Surrogate-model predictions

Formula & Theory & Remark & Work of separation (WoS) [J/m^2] \\
\hline
TiGe$_{2}$(010)/hexagonal GaN(11$\bar{2}$0) junction & ML-r2SCAN+rVV10 & this method failed a lab check: work of separation & 1.57 \\